{"compound": "CaYRh2", "space_group": "P4/mmm, tetragonal", "method": "ML-r2SCAN", "density of states at the Fermi level [per eV per atom]": 0.402}